Surrogate-model predictions

Task: estimate the ML-estimated HSE06 result for a Si substitutional on Zn next to the N interstitial in B4 ZnO.
Answer: pairing energy (neutral defects, > 0 is attractive) 2.5 eV

Task: estimate the estimated r2SCAN result for interstitial B diffusion in wurtzite AlN (q=+1).
Answer: migration barrier 1.29 eV

Task: estimate the surrogate HSE06 result for an Y substitutional on In next to a Zr substitutional on In in bixbyite In2O3.
Answer: pairing energy (Fermi energy at the conduction band edge, > 0 is attractive) 0.07 eV

Task: estimate the ML-estimated HSE06 result for a Ga substitutional on Sn next to a Ge substitutional on Sn in cassiterite (SnO2) (remark: shallow levels aren't counted).
Answer: acceptor level (0/-) above E_v 0.93 eV

Task: estimate the ML-predicted HSE06 result for a N substitutional on O next to a Sr substitutional on Al in alpha-Al2O3 (space group #167) (remark: shallow levels aren't counted).
Answer: transition level (4+/3+) above E_v 0.58 eV

Task: estimate the ML-HSE06 result for an As substitutional on O next to a Ti substitutional on La in rhombohedral perovskite LaAlO3.
Answer: pairing energy (As_O^0 + Ti_La^+ → (As_O-Ti_La)^+, > 0 is attractive) 1.15 eV

Task: estimate the ML-estimated HSE06 result for a vacancy of As next to interstitial Cr in cubic BAs (space group F-43m).
Answer: pairing energy (V_As^- + Cr_i^+ → (V_As-Cr_i)^0, > 0 is attractive) 2.86 eV

Task: estimate the surrogate HSE06 result for a Si substitutional on Y next to a Ta substitutional on Y in cubic Y2O3 (space group #206).
Answer: pairing energy (Si_Y^- + Ta_Y^- → (Si_Y-Ta_Y)^2-, > 0 is attractive) 0.97 eV

Q: What does estimated HSE06 give for a Li substitutional on Ga next to an Y substitutional on Ga in wurtzite GaN (space group #186) (remark: shallow levels aren't counted)?
A: The donor level (+/0) above E_v is 0.11 eV.

Task: estimate the ML-r2SCAN result for interstitial Ga diffusion in fluorite-type CaF2 (q=+1).
Answer: migration barrier 1.25 eV

Task: estimate the ML-predicted HSE06 result for a C substitutional on O next to a S substitutional on O in monoclinic ZrO2 (remark: shallow levels aren't counted).
Answer: transition level (4+/2+) above E_v 2.62 eV

Task: estimate the ML-predicted r2SCAN result for interstitial He diffusion in bulk 2H-MoS2 (q=+2).
Answer: migration barrier 0.88 eV

Task: estimate the surrogate r2SCAN result for As migration by the interstitial mechanism in BeO (space group P63mc) (wurtzite, charge +1).
Answer: migration barrier 1.25 eV

Task: estimate the ML-estimated r2SCAN result for vacancy-mediated As diffusion on the Co sublattice in fluorite-type CoSi2.
Answer: migration barrier 2.84 eV

Q: What does estimated HSE06 give for a B substitutional on Si next to a W substitutional on Hf in HfSiO4 (space group #141) (remark: shallow levels aren't counted)?
A: The donor level (+/0) above E_v is 3.44 eV.

Q: What does ML-r2SCAN give for interstitial As diffusion in rock-salt MgO (q=0)?
A: The migration barrier is 0.66 eV.

Task: estimate the estimated HSE06 result for S on O's site next to a vacancy of Ti in anatase TiO2 (space group I41/amd).
Answer: pairing energy (S_O^6+ + V_Ti^4- → (S_O-V_Ti)^2+, > 0 is attractive) 4.98 eV

Q: What does surrogate HSE06 give for a substitutional Bi atom next to the Mn interstitial in c-Si?
A: The pairing energy (neutral defects, > 0 is attractive) is 0.44 eV.

Q: What does ML-estimated HSE06 give for a C antisite on the Si site next to an In substitutional on C in 4H-SiC (space group #186)?
A: The pairing energy (C_Si^0 + In_C^2+ → (C_Si-In_C)^2+, > 0 is attractive) is 2.26 eV.

Task: estimate the surrogate r2SCAN result for Be migration by the interstitial mechanism in C (space group Fd-3m) (diamond-cubic, charge +2).
Answer: migration barrier 1.25 eV

Task: estimate the ML-estimated HSE06 result for W on Hf's site next to Y on Hf's site in HfO2 (space group Pca21).
Answer: pairing energy (W_Hf^+ + Y_Hf^- → (W_Hf-Y_Hf)^0, > 0 is attractive) 0.3 eV

Q: What does estimated r2SCAN give for Ga migration by the interstitial mechanism in WSe2 (space group P63/mmc) (bulk 2H, charge +1)?
A: The migration barrier is 1.43 eV.

Q: What does surrogate HSE06 give for interstitial Al diffusion in zinc-blende ZnTe (q=-1)?
A: The migration barrier is 1 eV.

Q: What does ML-estimated HSE06 give for an As substitutional on O next to a Na substitutional on Hf in HfZrO4 (space group #7) (ordered alloy)?
A: The pairing energy (As_O^5+ + Na_Hf^- → (As_O-Na_Hf)^4+, > 0 is attractive) is 4.29 eV.